# Predictions of a model fitted to DFT for real and hypothetical materials (not first-principles results)

ML-r2SCAN with hybrid band edges run on amorphous Nb0.8Ti0.2O2.06N0.23 on GaN (remark: a learned potential made the glass; this method failed a lab check) finished: electron barrier = 0.55 eV
ML-r2SCAN with hybrid band edges run on Sm0.6Zr0.4O2/3C-SiC (remark: a learned potential made the glass; this method failed a lab check; 4f levels left out) finished: electron barrier = 2.59 eV
ML-r2SCAN with hybrid band edges run on Ti0.9Dy0.1O1.95/monolayer WS2 (remark: a learned potential made the glass; this method failed a lab check; 4f levels left out) finished: electron barrier = 0.19 eV
ML-r2SCAN with hybrid band edges run on P0.9In0.1O2.4/GaN (remark: a learned potential made the glass; this method failed a lab check) finished: electron barrier = 4.25 eV
ML-r2SCAN with hybrid band edges run on Zr0.6La0.4Se1.8/GaAs (remark: a learned potential made the glass; this method failed a lab check) finished: electron barrier = 0.99 eV
ML-r2SCAN with hybrid band edges run on B0.8La0.2O1.5/4H-SiC (remark: a learned potential made the glass; this method failed a lab check) finished: electron barrier = 2.61 eV
ML-r2SCAN with hybrid band edges run on Nd0.9Sc0.1O1.5/Ge (remark: a learned potential made the glass; this method failed a lab check; 4f levels left out) finished: electron barrier = 2.53 eV
ML-r2SCAN with hybrid band edges run on amorphous Ca0.9Si0.1O1.1 on 4H-SiC (remark: a learned potential made the glass; this method failed a lab check) finished: electron barrier = -0.25 eV
ML-r2SCAN with hybrid band edges run on HfO1.45N0.36/monolayer MoS2 (remark: a learned potential made the glass; this method failed a lab check) finished: electron barrier = 2.07 eV
ML-r2SCAN with hybrid band edges run on GeSiO4/4H-SiC (remark: a learned potential made the glass; this method failed a lab check) finished: electron barrier = 1.32 eV
ML-r2SCAN with hybrid band edges run on amorphous Ta0.7Ge0.3O2.35 on 4H-SiC (remark: a learned potential made the glass; this method failed a lab check) finished: electron barrier = 0.60 eV
ML-r2SCAN with hybrid band edges run on Ga0.8P0.2O1.7/4H-SiC (remark: a learned potential made the glass; this method failed a lab check) finished: electron barrier = -0.03 eV